Machine-learning estimates, not calculations

At the surrogate HSE06 level, Sr on Zr's site next to Ta on Zr's site in monoclinic ZrO2 shows a neutral complex dissociation energy of 3.42 eV. According to ML-estimated HSE06, the nearest-neighbour pair of Se occupying one Ge site and the Sb-on-Ge substitution in diamond-cubic Ge (space group Fd-3m) has a pair binding energy at total charge +3 of -0.73 eV. At the ML-predicted HSE06 level, one Al atom in place of a host Zr atom with one As atom in place of a host Zr atom as its nearest neighbour in HfZrO4 (space group Pc) (an ordered alloy) shows a charge-conserving binding energy for Al_Zr(-1) + As_Zr(-1) → Al_Zr–As_Zr(-2) of 0.19 eV. At the ML-predicted HSE06 level, B on Hf's site next to Mn on Hf's site in monoclinic HfO2 shows a complex binding energy, B_Hf(-1) + Mn_Hf(-2) → B_Hf–Mn_Hf(-3) of 0.02 eV. According to surrogate HSE06, Cl on C's site next to N on C's site in 4H-SiC (space group P63mc) has a binding energy (positive if they attract) (Cl_C(+2) + N_C(+1) → Cl_C–N_C(+3)) of -0.68 eV. According to ML-estimated HSE06, the S_Si-Mn_i complex in diamond cubic Si has a fixed-charge binding energy (q = +1) of 1.56 eV. At the ML-estimated HSE06 level, Mg at a site normally held by Al in the first coordination shell of As at a site normally held by N in 2H-AlN shows a fixed-charge binding energy for As_N(+3) + Mg_Al(0) → As_N–Mg_Al(+3) of 2.3 eV. According to surrogate HSE06, the nearest-neighbour pair of the Sb-on-Ga substitution and C occupying one Ga site in wurtzite GaN has a complex binding energy for total charge +1 of 1.26 eV. At the ML-HSE06 level, Sn on the Ge site next to a Cl interstitial in rutile GeO2 shows a reaction energy gain for Sn_Ge(0) + Cl_i(+2) → Sn_Ge–Cl_i(+2) of 0.02 eV. According to estimated HSE06, a complex of the N_As substitutional defect and an interstitial Cl atom at nearest-neighbour separation in zinc-blende GaAs has an energy gain upon N_As(0) + Cl_i(0) → N_As–Cl_i(0) of 0.72 eV. At the estimated HSE06 level, a nearest-neighbor pair of a K_i interstitial and a Fe interstitial in corundum (Al2O3) shows a defect-pair binding energy for Fe_i(+3) + K_i(+1) → Fe_i–K_i(+4) of -0.94 eV. At the ML-predicted HSE06 level, As on Si's site next to O on Si's site in α-quartz SiO2 shows a neutral complex dissociation energy of 1.53 eV. At the ML-estimated HSE06 level, the Ti_Zn-Y_Zn complex in crystalline InGaZnO4, with Ga and Zn ordered in rows shows a binding energy when E_F lies at the conduction band's bottom of -0.47 eV.